* ZrCu₅Zn₄ (space group P4/mmm): ML-r2SCAN meta-GGA interband ε2 (1 eV) 32